Estimated by a model fitted to DFT

ML-HSE06 predicts that a complex of Ga replacing a C atom and N replacing a C atom in 3C-SiC (F-43m) has a pair binding energy for a Fermi level at mid-gap of 0.71 eV.
surrogate HSE06 gives a nearest-neighbor pair of fluorine on the silicon site and aluminum at a silicon site in silicon a defect-pair binding energy for Al_Si(-1) + F_Si(+2) → Al_Si–F_Si(+1) of 2.12 eV.
ML-predicted HSE06 predicts that Te on S's site next to interstitial Na in molybdenite (MoS2) (P63/mmc) has a binding energy (positive if they attract) (between neutral defects) of 0 eV.
estimated HSE06 gives a complex of P in place of one Si atom and an Y atom occupying a Si site in sinoite (Si2N2O) a charge-neutral pair binding energy of 5.32 eV.
ML-HSE06 gives a single La atom replacing B next to the Co_i defect in bulk hexagonal BN a complex binding energy with E_F at mid-gap of 0.94 eV.
ML-HSE06 predicts that the Sn-on-Y substitution adjacent to a vacancy left by a missing O atom in bixbyite Y2O3 has an energy released by the reaction Sn_Y(-2) + v_O(-1) → Sn_Y–v_O(-3) of 2 eV.
surrogate HSE06 gives Mg on Si's site next to P on N's site in β-Si3N4 a fixed-charge binding energy for Mg_Si(0) + P_N(+2) → Mg_Si–P_N(+2) of 5.04 eV.
ML-HSE06 gives Cl at a site normally held by P and Al at a site normally held by In side by side in zinc-blende InP a binding energy (positive if they attract) (Fermi level at mid-gap) of 0.05 eV.